Every entry in this file is a machine-learned estimate of what the listed functional would return, not a calculated or measured result. Some random noise has been added.

In this work, the defect-pair binding energy (all species neutral, positive for attraction) for the Li interstitial and F at an interstitial site in adjacent positions in the InGaAs2 lattice at the estimated HSE06 level is about 1.33 eV.
The estimated HSE06 prediction for the defect-pair binding energy (all species neutral, positive for attraction) of zinc-blende GaSb with interstitial Pd sitting right next to Y on the Ga sublattice is about 1.7 eV.
We report the estimated HSE06 pair dissociation energy (energy needed to split the neutral pair into isolated neutral defects) for S on the Se sublattice immediately neighbouring P on the Se sublattice in zinc-blende ZnSe as 0.6 eV.
Estimated pairing energy (isolated neutral defects minus neutral pair, positive if bound) for the 1NN complex of substitutional F on the O site with the H_O substitutional defect in tetragonal SrTiO3 (estimated HSE06): 1.6 eV.
The estimated HSE06 prediction for the neutral-pair binding energy of a single Y vacancy with substitutional N on the O site as its nearest neighbour in bixbyite Y2O3 is 1.2 eV.
Next is the first-neighbour pair formed by the Se monovacancy and an adsorbed F atom in monolayer WSe2, where estimated HSE06 puts the binding energy (drop in energy from two distant neutral defects to one neutral pair) at about 3.7 eV.
Our estimated HSE06 estimate of the neutral binding energy (referenced to the two isolated neutral defects, positive if pairing is favoured) for Fe substituting for Ga directly beside Ta substituting for Ga in zinc-blende GaP is about 0.9 eV.
Note that the estimated HSE06 pair binding energy (energy of the isolated neutral defects minus that of the neutral pair) for an extra O atom between lattice sites and one Cr atom in an interstitial position side by side in crystalline InGaZnO4, with Ga and Zn ordered in rows is 4.5 eV.
Using estimated HSE06, we find that the binding energy (neutral pair relative to its separate neutral parts, positive if bound) for a defect pair in cuprite Cu2O with S substituting for O next to the Be-on-Cu substitution is -0.33 eV.
According to estimated HSE06, the pairing energy (isolated neutral defects minus neutral pair, positive if bound) for a pair of adjacent defects in zinc-blende AlAs comprising a single Te atom replacing As and Pd at an interstitial site equals about 0.3 eV.
[estimated HSE06] The pairwise binding energy for the Mn interstitial in the first coordination shell of the F-on-O substitution in HfSiO4 (remark: all defects neutral) is 0.08 eV.
The short answer is that the estimated HSE06 neutral binding energy (referenced to the two isolated neutral defects, positive if pairing is favoured) for Ta at an interstitial site immediately neighbouring a vacancy left by a missing O atom in α-Al2O3 is 4.4 eV.
Estimated pair binding energy (neutral charge states, negative if unbound) for an interstitial Fe atom next to Ti at a site normally held by Zn in zinc-blende ZnTe (estimated HSE06): about 2.3 eV.
